ML estimates (not simulated directly)

Ge/InxGa1−xAs (x = 0.875) heterojunction, (110) orientation, at the in-plane lattice constant of Al0.3125Ga0.6875As
functional: ML-HSE06 + spin-orbit coupling
remark: this method failed a lab check
conduction band offset ΔE_c (positive if lower in the first layer): -0.43 eV

Ga0.125Al0.875As0.25P0.75/In0.125Al0.3125Ga0.5625As0.5625P0.4375 on GaP(001)
functional: ML-HSE06 + spin-orbit coupling
remark: this method failed a lab check
conduction band offset ΔE_c (positive if lower in the first layer): 0.30 eV